# A fitted model's guesses for materials that may not exist (not calculations)

When the Si/InxGa1−xP (x = 0.25) interface, (110) orientation, at the in-plane lattice constant of GaAs is calculated with ML-HSE06 + spin-orbit coupling (remark: this method failed a lab check), the conduction band discontinuity ΔE_c (positive if higher in In0.25Ga0.75P) is 0.60 eV.

We ran ML-HSE06 + spin-orbit coupling on the InxGa1−xAs (x = 0.875)/InxGa1−xAs (x = 0.125) interface, (001) orientation, at the in-plane lattice constant of Al0.6875Ga0.3125Sb (remark: this method failed a lab check) and found that its conduction band discontinuity ΔE_c (positive if higher in In0.125Ga0.875As) is 0.12 eV.

When the InAs/In0.8125Al0.0625Ga0.125As0.375P0.625 interface, (001) orientation, at the in-plane lattice constant of InP is calculated with ML-HSE06 + spin-orbit coupling (remark: this method failed a lab check), the conduction band discontinuity ΔE_c (positive if higher in In0.8125Al0.0625Ga0.125As0.375P0.625) is 0.40 eV.

We ran ML-HSE06 + spin-orbit coupling on Zn0.75Cd0.25Te/GaAs0.25Sb0.75 on InP(001) (remark: this method failed a lab check) and found that its conduction band discontinuity ΔE_c (positive if higher in GaAs0.25Sb0.75) is -0.55 eV.

We ran ML-HSE06 + spin-orbit coupling on the CdSe1−xTex (x = 0.75)/HgxMg1−xTe (x = 0.5625) interface, (001) orientation, at the in-plane lattice constant of CdTe (remark: this method failed a lab check) and found that its conduction band discontinuity ΔE_c (positive if higher in Hg0.5625Mg0.4375Te) is -0.05 eV.

When the Ge/AlAs1−xSbx (x = 0.6875) interface, (110) orientation, at the in-plane lattice constant of ZnSe is calculated with ML-HSE06 + spin-orbit coupling (remark: this method failed a lab check), the conduction band discontinuity ΔE_c (positive if higher in AlAs0.3125Sb0.6875) is -0.24 eV.

When the AlAs1−xPx (x = 0.25)/InxAl1−xP (x = 0.5625) interface, (110) orientation, at the in-plane lattice constant of InP is calculated with ML-HSE06 + spin-orbit coupling (remark: this method failed a lab check), the conduction band discontinuity ΔE_c (positive if higher in In0.5625Al0.4375P) is 0.07 eV.

When the GaAs/In0.4375Ga0.5625As0.8125P0.1875 interface, (001) orientation, at the in-plane lattice constant of GaAs is calculated with ML-HSE06 + spin-orbit coupling (remark: this method failed a lab check), the conduction band discontinuity ΔE_c (positive if higher in In0.4375Ga0.5625As0.8125P0.1875) is -0.24 eV.

We ran ML-HSE06 + spin-orbit coupling on the GaAs1−xSbx (x = 0.8125)/InxAl1−xAs (x = 0.75) interface, (001) orientation, at the in-plane lattice constant of InP (remark: this method failed a lab check) and found that its conduction band discontinuity ΔE_c (positive if higher in In0.75Al0.25As) is -0.52 eV.

We ran ML-HSE06 + spin-orbit coupling on the MgS1−xTex (x = 0.875)/HgxMg1−xTe (x = 0.5625) interface, (001) orientation, at the in-plane lattice constant of CdTe (remark: this method failed a lab check) and found that its conduction band discontinuity ΔE_c (positive if higher in Hg0.5625Mg0.4375Te) is -1.14 eV.

When the GaAs/ZnS1−xSex (x = 0.9375) interface, (001) orientation, at the in-plane lattice constant of InAs is calculated with ML-HSE06 + spin-orbit coupling (remark: this method failed a lab check), the conduction band discontinuity ΔE_c (positive if higher in ZnS0.0625Se0.9375) is 0.43 eV.

When the Mg0.125Cd0.125Zn0.75O/AlxGa1−xN (x = 0.875) interface, (10−10) orientation, at the in-plane lattice constant of ZnO is calculated with ML-HSE06 + spin-orbit coupling (remark: this method failed a lab check), the conduction band discontinuity ΔE_c (positive if higher in Al0.875Ga0.125N) is 1.40 eV.

When the AlAs1−xSbx (x = 0.25)/InxGa1−xAs (x = 0.0625) interface, (001) orientation, at the in-plane lattice constant of GaAs is calculated with ML-HSE06 + spin-orbit coupling (remark: this method failed a lab check), the conduction band discontinuity ΔE_c (positive if higher in In0.0625Ga0.9375As) is -0.11 eV.

When the In0.6875Ga0.3125As0.125P0.875/GaAs interface, (001) orientation, at the in-plane lattice constant of AlAs0.8125P0.1875 is calculated with ML-HSE06 + spin-orbit coupling (remark: this method failed a lab check), the conduction band discontinuity ΔE_c (positive if higher in GaAs) is 0.10 eV.

We ran ML-HSE06 + spin-orbit coupling on the InAs1−xSbx (x = 0.125)/InAs0.0625P0.4375Sb0.5 interface, (001) orientation, at the in-plane lattice constant of GaSb (remark: this method failed a lab check) and found that its conduction band discontinuity ΔE_c (positive if higher in InAs0.0625P0.4375Sb0.5) is 0.46 eV.

When the In0.1875Al0.6875Ga0.125As0.375P0.625/ZnSe interface, (001) orientation, at the in-plane lattice constant of GaAs is calculated with ML-HSE06 + spin-orbit coupling (remark: this method failed a lab check), the conduction band discontinuity ΔE_c (positive if higher in ZnSe) is -0.05 eV.